crystalline Zr₃HfN₄/a-HfSiO₄ stack; ML-DFT-r2SCAN (remark: a learned potential made the glass); rigid work of separation 1.30 J m⁻²
AgAuO₂ (P2₁/c), V_Ag defect; ML-r2SCAN with HSE06 band edges (remark: further charges may be stable); (0/−) defect level above the top of the valence band 0.19 eV
VN (I4₁md); ML-r2SCAN and r2SCAN+rVV10; high-frequency dielectric constant 27.1
SrO(210) surface (Fm3̄m); ML-r2SCAN+rVV10; surface energy γ 1.14 J m⁻²
interface of PbHf₀.₂₅Sn₀.₇₅O₃ with AgTa₀.₂₅Sb₀.₇₅O₃ on a (001) PbSnO₃ substrate; an ML model of a dielectric-dependent hybrid + SOC (remark: this method failed a lab check); valence band offset ΔE_v (positive if lower in AgTa₀.₂₅Sb₀.₇₅O₃) 0.12 eV
Co7GaN2 (P4/mmm), (111) surface; ML-DFT-r2SCAN; work function Φ 5.07 eV
KMn₄GaSe₂ (P4/mmm); ML-r2SCAN and HSE06; high-frequency dielectric constant 7.87
AlZrTe₂ (P3̄m1); ML-r2SCAN+rVV10; ω_p 3.67 eV
In0.5Ga0.5P/In0.125Ga0.875As0.8125P0.1875 on InP(001); ML-HSE06 + SOC (remark: this method failed a lab check); valence band offset ΔE_v (positive if lower in In₀.₁₂₅Ga₀.₈₇₅As₀.₈₁₂₅P₀.₁₈₇₅) -0.36 eV
Y₃Sb (Pm3̄m); ML-DFT-r2SCAN; shear modulus of elasticity 32.0 GPa
K₂Y₈Se₁₃(201̄) surface (C2/m); ML-DFT-r2SCAN; VBM depth below vacuum 4.61 eV
Sc₅Nb₂Cu₂Ag₂O₁₅(102) surface (Amm2), from the bulk band edges; ML-DFT-HSE06; VBM depth below vacuum 6.04 eV